These notes report only estimates from a machine-learned model of what the named methods would give, not calculations or measurements. Some random noise has been added.

Modelling Ag at an interstitial site at the interface that Si(001) forms with PtIn2 (relaxed from COD 9009697) (remark: an idealized interface) with surrogate r2SCAN, one finds that the best-site segregation energy is about -2.21 eV.
Here the interface segregation energy (referenced to the dopant inside the semiconductor, negative if the best interface site attracts it) for the H_i defect at the interface that Si(111) forms with Pt (remark: an idealized interface) is given by surrogate r2SCAN as about -1.60 eV.
Checked the surrogate r2SCAN interface segregation energy (referenced to the dopant inside the semiconductor, negative if the best interface site attracts it) for an extra S atom between lattice sites at the plane of contact between ZrSi2 and Ge(110) (remark: an idealized interface) and got about -3.3 eV.
Going by surrogate r2SCAN, the interface segregation energy for the amorphous Dy2O3/SiGe(001) interface with Be on the Si sublattice (remark: an idealized interface; a learned potential made the glass) should be -1.41 eV.
With the surrogate r2SCAN functional, the bulk-to-interface transfer energy (dopant energy at the best interface site minus that in the semiconductor) for an interstitial Co atom at the Sn (white tin)/Si(111) interface (remark: an idealized interface) works out to about -1.57 eV.
In the surrogate r2SCAN description of a single H interstitial where NiGe meets Si(111) (remark: an idealized interface), the segregation energy (dopant energy at the best interface site minus that inside the semiconductor) is -0.6 eV.
For an interstitial H atom at the interface between amorphous La2O3 and Si(001) (remark: an idealized interface; a learned potential made the glass), surrogate r2SCAN gives the energy of segregation (dopant at the optimal interface site minus dopant in the semiconductor) as -0.26 eV.
Note that the surrogate r2SCAN interfacial dopant segregation energy for substitutional In where Al meets SiGe(001) (remark: an idealized interface) is -0.2 eV.
Evaluating the segregation energy (best interface site versus semiconductor bulk, negative values favour pile-up) for an interstitial Ta atom at the interface of Si(001) with an overlayer of NbGe2 (CrSi2 type) (remark: an idealized interface) with surrogate r2SCAN gives -2.4 eV.
Within the surrogate r2SCAN approximation, the best-site segregation energy (interface minus semiconductor interior) for a substitutional Ga atom at the buried interface of Cd-covered Ge(001) (remark: an idealized interface) takes the value -0.2 eV.
The segregation energy (negative when the best interface site is more stable than a site inside the semiconductor) obtained with surrogate r2SCAN for interstitial H where Rh2Si (Co2Si type) meets Si(111) (remark: an idealized interface) is -0.98 eV.
Surrogate r2SCAN predicts the dopant segregation energy (positive if the dopant prefers the semiconductor interior to every interface site) for an interface between ScRu and Si(111) containing an interstitial Mn atom (remark: an idealized interface) to be -2.5 eV.
Within the surrogate r2SCAN approximation, the segregation energy (energy change on moving the dopant from inside the semiconductor to its most stable interface site) for the O interstitial at the interface of Si(001) with an overlayer of Cu (fcc) (remark: an idealized interface) takes the value -0.22 eV.
For interstitial F at an interface site in the NiSi2 (fluorite type)/SiGe(110) stack (remark: an idealized interface), we find the surrogate r2SCAN interfacial segregation energy (energy at the preferred interface site, taking the semiconductor interior as zero) to be -0.6 eV.
For the C-on-Si substitution sitting between the Na (bcc) film and the Si(110) surface (remark: an idealized interface), we find the surrogate r2SCAN segregation energy per atom (most stable interface position minus a position inside the semiconductor) to be -0.3 eV.
In this work, the interface segregation energy (referenced to the dopant inside the semiconductor, negative if the best interface site attracts it) for Sn on the Si sublattice at the Mo3P/Si(111) interface (remark: an idealized interface) at the surrogate r2SCAN level is about 0.2 eV.
